{"formula": "Rb₂LaCeSe₄", "sg": "P2/m", "xc": "ML-r2SCAN+rVV10", "estimated band gap Eg [eV]": 0.97}
{"formula": "GaP (100) on top of hexagonal NbN (101̄1)", "xc": "ML-r2SCAN+rVV10", "remark": "this method failed a lab check", "ideal work of separation (W_sep) [J/m^2]": 3.33}
{"formula": "Ag₂GaBS₄(110)", "sg": "I4̄2m", "xc": "ML-r2SCAN+rVV10", "specific surface energy [J/m^2]": 0.49}
{"formula": "two-layer Sr₂CuO₂Br₂", "xc": "ML-r2SCAN+rVV10", "remark": "this method failed a lab check", "work of adhesion (Wad) [J/m^2]": 0.297}
{"formula": "monolayer SnO on Cu(110)", "xc": "ML-r2SCAN+rVV10", "energy per unit area to separate the interface into unrelaxed slabs [J/m^2]": 1.23}
{"formula": "CoCr₂O₄ (100) on top of HfAl (110) [Pm3̄m]", "xc": "ML-r2SCAN+rVV10", "remark": "this method failed a lab check", "ideal work of separation (W_sep) [J/m^2]": 3.52}
{"formula": "Al₀.₁₈₇₅Ga₀.₈₁₂₅P₀.₈₇₅Sb₀.₁₂₅/In₀.₅₆₂₅Al₀.₄₃₇₅As₀.₇₅Sb₀.₂₅, (001) orientation, at the in-plane lattice constant of InP", "xc": "ML-HSE06 + SOC", "remark": "this method failed a lab check", "valence-band edge of Al₀.₁₈₇₅Ga₀.₈₁₂₅P₀.₈₇₅Sb₀.₁₂₅ above that of In₀.₅₆₂₅Al₀.₄₃₇₅As₀.₇₅Sb₀.₂₅ [eV]": -0.10}
{"formula": "CrAl(AsO4)2", "sg": "P21/m", "xc": "ML-r2SCAN+U", "effective mass (holes) [mₑ]": 9.8}
{"formula": "β-Al0.5Ga1.5O3/β-Al1.25In0.25Ga0.5O3 on β-Al1.5Ga0.5O3(−201)", "xc": "an ML model of a dielectric-dependent hybrid + SOC", "remark": "this method failed a lab check", "conduction-band edge of β-Al₁.₂₅In₀.₂₅Ga₀.₅O₃ above that of β-Al₀.₅Ga₁.₅O₃ [eV]": 0.37}
{"formula": "amorphous Ge₁₈As₁₆Te₆₆ (at.%)", "xc": "ML-r2SCAN+D3", "remark": "a learned potential made the glass", "energy of formation [eV/atom]": 0.09}
{"formula": "Pt₄Ge₃Cu₂Bi₃", "sg": "P1", "xc": "ML-HSE06", "estimated band gap Eg [eV]": 0.00}
{"formula": "Sc₂S₃", "sg": "C2/m", "case": "Zn substitutional on Sc (Zn_Sc), defect formation energy minimized over growth conditions", "xc": "ML-r2SCAN with HSE06 band edges", "remark": "further charges may be stable", "formation energy with the Fermi level at midgap [eV]": 1.04}
{"formula": "Rh₃Ga on HfSiO₄, with 4.5 interfacial O atoms per nm²", "xc": "ML-r2SCAN", "remark": "a learned potential made the glass; this method failed a lab check", "effective gate work function φm,eff [eV]": 5.57}
{"formula": "amorphous Si₃₃Sb₂₂Te₂₅S₂₀ (at.%)", "xc": "ML-r2SCAN with HSE06's shift", "remark": "a learned potential made the glass; this method failed a lab check", "estimated band gap energy by the Tauc method [eV]": 0.94}
{"formula": "CaCuMg₁₄O₁₆", "sg": "Pmmm", "xc": "ML-r2SCAN", "electron band mass [mₑ]": 5.2}
{"formula": "Sr₇Sc₂Ta₄Ti₂O₂₄", "sg": "R3̄m", "xc": "ML-r2SCAN", "optical permittivity ε_opt": 4.80}